Estimates for ideal, clean interfaces

tetragonal Ta2Si(101)/cubic MgPd(100)
functional: surrogate r²SCAN+rVV10
ideal work of separation: 3.98 J/m²

trigonal TiSe2(0001)/tetragonal PdS(101)
functional: surrogate r²SCAN+rVV10
remark: this method failed a lab check: work of separation
ideal work of separation: 0.43 J/m²

monoclinic TaSb2(20-1)/orthorhombic CdP2(100)
functional: surrogate r²SCAN+rVV10
remark: this method failed a lab check: work of separation
ideal work of separation: 0.75 J/m²

I41/amd In2S3(001) on Fd-3m MgSc2S4(100)
functional: surrogate r²SCAN+rVV10
ideal work of separation: 0.62 J/m²

cubic HfC(100)/orthorhombic MoP2(010)
functional: surrogate r²SCAN+rVV10
ideal work of separation: 1.8 J/m²

cubic Bi12SiO20(100)/tetragonal ZrO2(001)
functional: surrogate r²SCAN+rVV10
ideal work of separation: 1.42 J/m²

tetragonal Cu2ZnGeS4(110)/triclinic In4Sn3O12(100)
functional: surrogate r²SCAN+rVV10
ideal work of separation: 0.95 J/m²

trigonal MgBr2(0001)/cubic BeS(110)
functional: surrogate r²SCAN+rVV10
ideal work of separation: 0.2 J/m²

cubic AcH2(111)/cubic PbS(100)
functional: surrogate r²SCAN+rVV10
remark: this method failed a lab check: work of separation
ideal work of separation: 1.33 J/m²

orthorhombic Cu2MgSiSe4(010)/monoclinic Ag2ZnSiS4(010)
functional: surrogate r²SCAN+rVV10
ideal work of separation: 0.73 J/m²

tetragonal Zr3Te(100)/hexagonal MoC(11-20)
functional: surrogate r²SCAN+rVV10
ideal work of separation: 4.11 J/m²

hexagonal Ti2AlC(0001)/rhombohedral TlBiTe2(0001)
functional: surrogate r²SCAN+rVV10
remark: this method failed a lab check: work of separation
ideal work of separation: 2.39 J/m²

trigonal PtTe2(0001)/tetragonal Sn(110)
functional: surrogate r²SCAN+rVV10
ideal work of separation: 0.63 J/m²

Hf(0001) on Bi2O3(−101) (bismite structure)
functional: surrogate r²SCAN+rVV10
remark: this method failed a lab check: a work of adhesion's change between two substrates
ideal work of separation: 3.01 J/m²

cubic Co2MnAl(100)/hexagonal Ru(10-10)
functional: surrogate r²SCAN+rVV10
ideal work of separation: 5.22 J/m²

rhombohedral Bi4Se3(0001)/hexagonal ZnS(10-10) [4H polytype]
functional: surrogate r²SCAN+rVV10
remark: this method failed a lab check: work of separation
ideal work of separation: 0.34 J/m²

P63/mmc Sr(0001) on Fm-3m TiC(100)
functional: surrogate r²SCAN+rVV10
ideal work of separation: 1.59 J/m²

tetragonal Cr5B3(101)/hexagonal Hf(10-10)
functional: surrogate r²SCAN+rVV10
ideal work of separation: 5.69 J/m²

tetragonal Nb5Ge3(110)/rhombohedral KLaO2(10-14)
functional: surrogate r²SCAN+rVV10
remark: this method failed a lab check: work of separation
ideal work of separation: 1.43 J/m²

hexagonal Re(10-10)/orthorhombic CrB4(100)
functional: surrogate r²SCAN+rVV10
ideal work of separation: 5.61 J/m²

P-62m TaN(11-20) on Fm-3m TbTe(100)
functional: surrogate r²SCAN+rVV10
ideal work of separation: 1.58 J/m²

rhombohedral YOF(01-12)/hexagonal MoSe2(0001)
functional: surrogate r²SCAN+rVV10
ideal work of separation: 0.37 J/m²

P4132 Nb3Al2C(100) on R-3m LiPb(10-11)
functional: surrogate r²SCAN+rVV10
ideal work of separation: 2.25 J/m²

orthorhombic BiCuS2(001)/hexagonal YCuO2(11-22)
functional: surrogate r²SCAN+rVV10
ideal work of separation: 0.87 J/m²

tetragonal Pd4S(110)/monoclinic TaSb2(20-1)
functional: surrogate r²SCAN+rVV10
ideal work of separation: 2.87 J/m²

hexagonal MoP(10-10)/tetragonal Fe2B(101)
functional: surrogate r²SCAN+rVV10
ideal work of separation: 3.56 J/m²

cubic Mo(110)/tetragonal ZnAl2Se4(001)
functional: surrogate r²SCAN+rVV10
remark: this method failed a lab check: work of separation
ideal work of separation: 1.85 J/m²

cubic Pb(100)/SiO2(001) (I-42d)
functional: surrogate r²SCAN+rVV10
remark: this method failed a lab check: work of separation
ideal work of separation: 1.13 J/m²

orthorhombic Ni3B(011)/tetragonal NbP(103)
functional: surrogate r²SCAN+rVV10
ideal work of separation: 3.88 J/m²

LiTaO3(11−20) covered by Sr(001)
functional: surrogate r²SCAN+rVV10
remark: this method failed a lab check: a work of adhesion's change between two substrates
ideal work of separation: 1.31 J/m²

hexagonal BeO(0001)A/orthorhombic PdF4(010)
functional: surrogate r²SCAN+rVV10
ideal work of separation: 2.77 J/m²

trigonal ZrTe2(0001)/orthorhombic Ag2BaSnS4(100)
functional: surrogate r²SCAN+rVV10
remark: this method failed a lab check: work of separation
ideal work of separation: 0.25 J/m²